Estimates for ideal, clean interfaces

formula  method  remark  result
film of LaNi2(100) on dicalcium silicate (100)  estimated r2SCAN+rVV10  this method failed a lab check: work of separation  ideal work of separation (W_sep) 1.31 J/m^2
Pm-3m LuMg(100) on Pm-3m CsCl(100)  estimated r2SCAN+rVV10  this method failed a lab check: work of separation  ideal work of separation (W_sep) 0.64 J/m^2
Imm2 Cu2GeTe3(010) on P4/mmm FePt(101)  estimated r2SCAN+rVV10  -  ideal work of separation (W_sep) 1.56 J/m^2
film of LaRu2(110) on tungsten carbide (11-20)  estimated r2SCAN+rVV10  -  ideal work of separation (W_sep) 4.59 J/m^2
film of LaZn(100) on barium ditelluride (100)  estimated r2SCAN+rVV10  this method failed a lab check: work of separation  ideal work of separation (W_sep) 2.25 J/m^2
P-3m1 SrZn2As2(0001) on Pn-3m Cu2O(111)  estimated r2SCAN+rVV10  -  ideal work of separation (W_sep) 1.2 J/m^2
film of silver(110) on rubidium hexachloroplatinate (111)  estimated r2SCAN+rVV10  this method failed a lab check: work of separation  ideal work of separation (W_sep) 0.69 J/m^2
film of indium vanadate (010) on KLaO2(0001)  estimated r2SCAN+rVV10  -  ideal work of separation (W_sep) 0.68 J/m^2
Fm-3m Al(110) on P63/mmc Dy(0001)  estimated r2SCAN+rVV10  -  ideal work of separation (W_sep) 2.52 J/m^2
film of YRh2(100) on barium hexafluorotitanate (10-10)  estimated r2SCAN+rVV10  this method failed a lab check: work of separation  ideal work of separation (W_sep) 0.91 J/m^2
film of tetrapalladium sulfide (001) on indium fluoride (10-11)  estimated r2SCAN+rVV10  this method failed a lab check: work of separation  ideal work of separation (W_sep) 1.3 J/m^2
film of calcium metaantimonate (10-12) on AlGa3N4(010) [wurtzite (11-20)]  estimated r2SCAN+rVV10  -  ideal work of separation (W_sep) 1.63 J/m^2
film of nickel monosilicide (001) on Rb2P3(111)  estimated r2SCAN+rVV10  this method failed a lab check: work of separation  ideal work of separation (W_sep) 1.07 J/m^2
film of beryllium selenide (110) on potassium hexachlorostannate (110)  estimated r2SCAN+rVV10  -  ideal work of separation (W_sep) 0.33 J/m^2
film of HoHg(100) on tetrapalladium sulfide (001)  estimated r2SCAN+rVV10  -  ideal work of separation (W_sep) 4.4 J/m^2
film of BaZrN2(001) on NaMgAs(001)  estimated r2SCAN+rVV10  -  ideal work of separation (W_sep) 1.16 J/m^2
Im-3m Ta(100) on P212121 Ag2GeO3(001)  estimated r2SCAN+rVV10  this method failed a lab check: work of separation  ideal work of separation (W_sep) 3.4 J/m^2
film of barium sulfide (100) on gallium antimonide (100)  estimated r2SCAN+rVV10  -  ideal work of separation (W_sep) 0.71 J/m^2
film of LaRu2(100) on barium zincate (01-12)  estimated r2SCAN+rVV10  this method failed a lab check: work of separation  ideal work of separation (W_sep) 1.65 J/m^2
film of ErMg(111) on rock-salt niobium nitride (100)  estimated r2SCAN+rVV10  -  ideal work of separation (W_sep) 2.51 J/m^2
Pm-3m Ni3Ge(111) on I4/mmm Hf3Te2(001)  estimated r2SCAN+rVV10  -  ideal work of separation (W_sep) 0.96 J/m^2
film of nickel diantimonide (010) on rubidium telluride (111)  estimated r2SCAN+rVV10  this method failed a lab check: work of separation  ideal work of separation (W_sep) 0.4 J/m^2
Pt3Sn(111) deposited on C54-structured titanium disilicide (010)  estimated r2SCAN+rVV10  this method has passed no lab check, and failed one on pairs that react  separation work 3.57 J/m^2
film of pentatitanium trisilicide (0001) on thallium indium disulfide (0001)  estimated r2SCAN+rVV10  this method failed a lab check: work of separation  ideal work of separation (W_sep) 1.38 J/m^2